orthorhombic Cs₃K₂Li₃Bi₂O₇ (Aea2, No. 41) by ML-r2SCAN, quasi-harmonic to first order → mean linear thermal expansion at 300 K by r2SCAN 23.8 10⁻⁶/K
tetragonal potassium lithium germanide KLiGe₂ (I4̄2d, No. 122) by ML-r²SCAN → mean linear thermal expansion at 300 K 27.9 ppm/K